Rough figures, taken from calculations and perturbed at random

compound  space group  system  method  remark  result
wurtzite AlN  -  substitutional Hf on the Al site next to one Mg atom in place of a host Al atom  approximate HSE06  -  binding energy of the complex formed via Hf_Al(+1) + Mg_Al(-1) → Hf_Al–Mg_Al(0) 0.54 eV
hexagonal La2O3  P-3m1  Ge substituting for La adjacent to the V_O defect  approximate HSE06  -  energy released by the reaction Ge_La(-1) + v_O(+2) → Ge_La–v_O(+1) 1.06 eV
cubic Sc2O3  Ia-3  Si on Sc's site next to a vacancy of O  approximate HSE06  -  binding energy (positive if they attract) (Si_Sc(+1) + v_O(+1) → Si_Sc–v_O(+2)) 0.01 eV
wurtzite ZnO  -  Zn vacancy directly beside the Cl_O substitutional defect  approximate HSE06  -  pair binding energy (Cl_O(+1) + v_Zn(-1) → Cl_O–v_Zn(0)) 1.27 eV
quartz-type GeO2  -  nearest-neighbour pair of the Al-on-Ge substitution and the O monovacancy  approximate HSE06  -  Fermi-level-dependent binding energy at mid-gap 0.88 eV
orthorhombic Si2N2O  -  N monovacancy immediately neighbouring one O atom in place of a host N atom  approximate HSE06  v_N can rearrange into a lower defect  defect-pair binding energy for O_N(-1) + v_N(-1) → O_N–v_N(-2) 0.32 eV
diamond cubic Si  Fd-3m  Sn on Si's site next to interstitial Na  approximate HSE06  -  binding energy (positive if they attract) (Sn_Si(0) + Na_i(+1) → Sn_Si–Na_i(+1)) 0.03 eV
wurtzite GaN  P63mc  Cd on Ga's site next to In on Ga's site  approximate HSE06  -  energy released by the reaction Cd_Ga(-1) + In_Ga(0) → Cd_Ga–In_Ga(-1) 0.08 eV
3C-SiC  F-43m  nitrogen atom occupying a carbon site next to a V_C vacancy  approximate HSE06  -  binding energy (positive if they attract) (between neutral defects) 0.09 eV
monoclinic ZrO2  -  F_O-La_Zr complex  approximate HSE06  -  pair binding energy for a Fermi level at mid-gap 0.44 eV
C  Fd-3m  N_C-P_C pair  approximate HSE06  -  binding energy (positive if they attract) (Fermi level at the valence band's top) -0.62 eV
cubic BN  -  carbon on the boron site paired with substitutional sulfur on the nitrogen sublattice  approximate HSE06  C_B–S_N can rearrange into a lower defect  binding energy for C_B(+1) + S_N(+1) → C_B–S_N(+2) -0.72 eV
alpha-Al2O3  -  nearest-neighbour configuration of an empty Al lattice site and the C-on-Al substitution  approximate HSE06  v_Al can rearrange into a lower defect  complex binding energy, C_Al(+1) + v_Al(-2) → C_Al–v_Al(-1) 2.69 eV
beta-Ga2O3  C2/m  complex of sulfur in place of one oxygen atom and sulfur on the oxygen site  approximate HSE06  -  binding energy (positive if they attract) (S_O(0) + S_O(+2) → S_O–S_O(+2)) 1.04 eV
InGaZnO4  P2/m  N on O's site next to Sn on In's site, an ordered alloy  approximate HSE06  -  binding energy (positive if they attract) (between neutral defects) 1.29 eV
HfZrO4  Pc  Al on Hf's site next to interstitial H, an ordered alloy  approximate HSE06  -  E_B (neutral) 5.03 eV
cubic BAs  F-43m  C on As's site next to a vacancy of B  approximate HSE06  -  association energy for C_As(-1) + v_B(0) → C_As–v_B(-1) 0.82 eV
bixbyite Y2O3  -  aluminum replacing an yttrium atom next to nitrogen replacing an oxygen atom  approximate HSE06  -  binding energy (positive if they attract) (Al_Y(0) + N_O(0) → Al_Y–N_O(0)) 0.57 eV
zircon-type HfSiO4  -  silicon substituting for hafnium paired with a H_i interstitial  approximate HSE06  -  energy gain upon Si_Hf(0) + H_i(-1) → Si_Hf–H_i(-1) 2.63 eV
β-Si3N4  P63/m  complex of Ge substituting for Si and substitutional Si on the N sublattice  approximate HSE06  Ge_Si–Si_N can rearrange into a lower defect  fixed-charge binding energy for Ge_Si(0) + Si_N(+2) + h⁺ → Ge_Si–Si_N(+3) 3.15 eV
monoclinic HfO2  -  La on the Hf sublattice as a nearest neighbour of one Ba atom in place of a host Hf atom  approximate HSE06  the host may rearrange around Ba_Hf–La_Hf(0); the host may rearrange around Ba_Hf(0)  neutral binding energy 0.29 eV
zinc-blende InP  -  Cd at a site normally held by In and the Mg_In substitutional defect on neighbouring sites  approximate HSE06  -  binding energy (positive if they attract) (Cd_In(-1) + Mg_In(-1) → Cd_In–Mg_In(-2)) -0.08 eV
bixbyite In2O3  Ia-3  F-on-O substitution and C occupying one O site side by side  approximate HSE06  -  pair binding energy at total charge +1 -0.19 eV
wurtzite BeO  -  vacant Be site and an interstitial H atom on neighbouring sites  approximate HSE06  -  neutral complex dissociation energy 6.88 eV